Learned estimates of DFT results for possibly hypothetical materials (not first-principles results)

crystal  symmetry  functional  estimated band gap [eV]
Ir4PdB4  P-1, No. 2  ML-DFT-HSE06  0.00
NiPt8S16F  R-3m  ML-DFT-HSE06  0.00